Surrogate-model predictions

- D0a TaNi3(001)/tetragonal Co2B(110) stack: estimated r2SCAN+rVV10 work of interfacial separation 4.58 J m-2
- orthorhombic Sb2S3(101)/tetragonal BiOCl(001) stack: estimated r2SCAN+rVV10 work of interfacial separation 0.18 J m-2